Estimates for ideal, clean interfaces

Within estimated r2SCAN+rVV10, the MoP(10$\bar{1}$0)/TiW(111) [bcc (111)] interface is found to have an ideal work of separation of 4.17 J/m². P63/mmc Mo2GaC(10-10) on F-43m CdTe(110) was studied in estimated r2SCAN+rVV10 (remark: this method failed a lab check: work of separation), where its ideal work of separation equals 0.72 J/m². Within estimated r2SCAN+rVV10, the AlB2-type YSi$_2$(10$\bar{1}$1)/CsH(110) interface (remark: this method failed a lab check: work of separation) is found to have an ideal work of separation of 0.64 J/m². I4/mmm Sm2O2Te(101) on P-3m1 MgBr2(0001) was studied in estimated r2SCAN+rVV10, where its ideal work of separation equals 0.35 J/m². Within estimated r2SCAN+rVV10, the Ir$_4$Si$_5$(001)/Zr(10$\bar{1}$1) interface is found to have an ideal work of separation of 4.11 J/m². Within estimated r2SCAN+rVV10, F-43m GaP(111)B on R-3m NaTmS2(0001) is found to have an ideal work of separation of 0.9 J/m². the LiGa(110)/tetragonal PbTiO$_3$(100) interface was studied in estimated r2SCAN+rVV10 (remark: this method failed a lab check: work of separation), where its ideal work of separation equals 1.21 J/m². Within estimated r2SCAN+rVV10, the LaOCl(001)/La$_2$O$_2$S(0001) interface is found to have an ideal work of separation of 0.36 J/m².